ML-r2SCAN predicts that a (10-11) slab of hexagonal ZnGe (P6/mmm) has a mean in-plane tensile surface stress of 0.62 N/m.